ML estimates for real and hypothetical materials (not calculations).

Within ML-r2SCAN+rVV10, a neutral manganese-site vacancy (VMn) in CaMn6Te8 (space group No. 148) (Mn-rich) is found to have a formation energy of 1.09 eV.
A neutral arsenic-site vacancy (VAs) in Rb2B5C2As3 (space group No. 20) (As-rich) was studied in ML-r2SCAN meta-GGA, where its formation energy equals 4.19 eV.
Within ML-r2SCAN meta-GGA, a neutral O vacancy in Er3SiS3O5 (space group P21/m) (O-rich) is found to have a formation energy of 5.71 eV.
Within ML-r2SCAN meta-GGA, a neutral nitrogen-site vacancy (VN) in SrC3N (space group No. 14) (N-rich) is found to have a formation energy of 2.84 eV.
Within ML-r2SCAN meta-GGA, a neutral S vacancy in AgCuS2 (space group C2/m) (S-rich) is found to have a formation energy of 0.91 eV.
A neutral palladium-site vacancy (VPd) in SrAg2Pd3 (space group No. 191) (Pd-rich) was studied in ML-r2SCAN meta-GGA, where its formation energy equals 0.99 eV.
Within ML-r2SCAN meta-GGA, a neutral lithium-site vacancy (VLi) in beta-NaFeO2-type LiGaS2 (Li-rich) is found to have a formation energy of 3.99 eV.
Within ML-r2SCAN meta-GGA, a neutral sulfur-site vacancy (VS) in Sc5Si2S2 (space group No. 64) (S-rich) is found to have a formation energy of 4.75 eV.
A neutral sulfur-site vacancy (VS) in FrGaS2 (space group No. 194) (S-rich) was studied in ML-r2SCAN meta-GGA, where its formation energy equals 2.54 eV.
Within ML-r2SCAN meta-GGA, a neutral platinum-site vacancy (VPt) in Mn3PtC (space group No. 221) (Pt-rich) is found to have a formation energy of 2.70 eV.
Within ML-r2SCAN+rVV10, a neutral silver-site vacancy (VAg) in LaAgTe2 (space group No. 113) (Ag-rich) is found to have a formation energy of 0.64 eV.
Within ML-r2SCAN+rVV10, a neutral tellurium-site vacancy (VTe) in RaCu2Te2 (space group No. 62) (Te-rich) is found to have a formation energy of 2.84 eV.
A neutral bromine-site vacancy (VBr) in PbHgPaBr6 (space group No. 163) (Br-rich) was studied in ML-r2SCAN+rVV10, where its formation energy equals 2.91 eV.
A neutral fluorine-site vacancy (VF) in CaPdF6 (space group No. 148) (F-rich) was studied in ML-r2SCAN+U, where its formation energy equals 2.95 eV.
A neutral S vacancy in TlCu3ZnS3 (space group Pmm2) (S-rich) was studied in ML-r2SCAN meta-GGA, where its formation energy equals 2.32 eV.
Within ML-r2SCAN+U, a neutral chromium-site vacancy (VCr) in LiCrGe2O6 (space group No. 148) (Cr-rich) is found to have a formation energy of 9.42 eV.